These calculated values have been blurred a little, so none is exact

Formula	Space group	Case	Method	Pair binding energy (positive if bound) for (Au_Si–N_Si)⁻ from Au_Si⁻ + N_Si⁰ [eV]
diamond cubic Si	Fd-3m	Au on Si's site next to N on Si's site	approximate DFT-HSE06	1.78